Estimates for ideal, clean interfaces

Task: estimate the ML-predicted r2SCAN+rVV10 result for Au (110)/Nb₂B₃ (010).
Answer: work of separation 3.51 J/m²

Q: What does ML-predicted r2SCAN+rVV10 give for BAsO₄ (100)/tetragonal GeO₂ (101)?
A: The work of separation is 0.43 J/m².

Q: What does ML-predicted r2SCAN+rVV10 give for TiSi₂ (001) (Cmcm)/Na (100)?
A: The work of separation is 0.85 J/m².

Task: estimate the ML-predicted r2SCAN+rVV10 result for NbSe₂ (0001)/NbAu₂ (101̄0).
Answer: work of separation 2.37 J/m²